Within ML-r2SCAN with hybrid band edges, amorphous Pr0.8Si0.2O1.6 on GaN (remark: a learned potential made the glass; this method failed a lab check; 4f levels left out) is found to have an electron barrier of 1.99 eV.